Estimated by a model fitted to DFT

MgAl2C2(10-11) [P-3m1] covered by CaF2(111) [Fm-3m] by ML-predicted r²SCAN+rVV10 → work of separation 0.84 J/m²
Pm-3m HoRh(111) on P-3m1 PtTe2(0001) by ML-predicted r²SCAN+rVV10 → work of separation 2.03 J/m²